# Estimates from a network trained on simulations for possibly hypothetical materials (not calculations)

With ML-r2SCAN with spin–orbit coupling, we obtain for C₁₃H₁₅BrWO₃ [P1̄] a spin-splitting coefficient α_VB of 0.0000 eV Å. With ML-r2SCAN with spin–orbit coupling, we obtain for Ca4 Nb2 O1 S10 [Pca2₁] a spin-splitting coefficient α_VB of 0.0649 eV Å. Calculations on Cs1 H2 Rb1 [R3̄m] with ML-r2SCAN with spin–orbit coupling yield a spin-splitting coefficient α_VB of 0.0000 eV Å. Calculations on C₁₀H₁₂BrNO₃ [P2₁] with ML-r2SCAN with spin–orbit coupling yield a spin-splitting coefficient α_VB of 0.0838 eV Å. With ML-r2SCAN with spin–orbit coupling, we obtain for H₁₀C₉O₂ [Fddd] a spin-splitting coefficient α_VB of 0.0000 eV Å. With ML-r2SCAN with spin–orbit coupling, we obtain for NaPaCS [R-3m] a spin-splitting coefficient α_VB of 0.0000 eV Å. Calculations on Cs1 Cu4 F14 Fr1 Na4 [Cm] with ML-r2SCAN with spin–orbit coupling yield a spin-splitting coefficient α_VB of 0.0704 eV Å. With ML-r2SCAN with spin–orbit coupling, we obtain for F12 Hg2 In3 Tl1 [R3̄m] a spin-splitting coefficient α_VB of 0.0000 eV Å. With ML-r2SCAN with spin–orbit coupling, we obtain for Al6 F18 Mg1 Pd1 Se3 [C2/c] a spin-splitting coefficient α_VB of 0.0000 eV Å. With ML-r2SCAN with spin–orbit coupling, we obtain for C₂H₄SbN₃S₂ [P2₁/c] a spin-splitting coefficient α_VB of 0.0000 eV Å. With ML-r2SCAN with spin–orbit coupling, we obtain for FrS2 [C2/m] a spin-splitting coefficient α_VB of 0.0000 eV Å. With ML-r2SCAN with spin–orbit coupling, we obtain for Na6 O20 Te4 W3 [P1̄] a spin-splitting coefficient α_VB of 0.0000 eV Å. Calculations on Cl3 Li1 Mg1 [Pm3̄m] with ML-r2SCAN with spin–orbit coupling yield a spin-splitting coefficient α_VB of 0.0000 eV Å. With ML-r2SCAN with spin–orbit coupling, we obtain for Al1 H5 K2 [Cmcm] a spin-splitting coefficient α_VB of 0.0000 eV Å. With ML-r2SCAN with spin–orbit coupling, we obtain for holmium oxysulfate [P4₁] a spin-splitting coefficient α_VB of 0.0751 eV Å. With ML-r2SCAN with spin–orbit coupling, we obtain for B1 F2 H2 N1 [C2/c] a spin-splitting coefficient α_VB of 0.0000 eV Å.